Surrogate-model predictions

With estimated r²SCAN+rVV10, we obtain for Mo(110) deposited on RuO2(101) (remark: this method has passed no lab check, and failed one on pairs that react) an ideal work of separation (W_sep) of 4.5 J m-2.
With estimated r²SCAN+rVV10, we obtain for Pt2Ge3(100)/Ti2AlC(0001) a separation work of 4.2 J m-2.
With estimated r²SCAN+rVV10, we obtain for BaBr2(001)/Ta2O5(100) a separation work of 0.6 J m-2.
With estimated r²SCAN+rVV10, we obtain for K(100)/RbLaS2(0001) (remark: this method failed a lab check: work of separation) a separation work of 0.5 J m-2.
With estimated r²SCAN+rVV10, we obtain for CoGe(110)/ZrSi2(021) a separation work of 3.6 J m-2.
Calculations on TaTe4(100)/NbB(010) with estimated r²SCAN+rVV10 yield a separation work of 2.8 J m-2.
With estimated r²SCAN+rVV10, we obtain for Cu3Au(111) deposited on Mo-ended MoB2(0001) (remark: this method has passed no lab check, and failed one on pairs that react) an ideal work of separation (W_sep) of 3.8 J m-2.
Calculations on Ce(001) on VN(001) (rock salt structure) with estimated r²SCAN+rVV10 (remark: this method has passed no lab check, and failed one on pairs that react) yield an ideal work of separation (W_sep) of 2.5 J m-2.